MgIrAgZn intermetallic (Pmmm, #47) by ML-r2SCAN -> G-modulus 58 GPa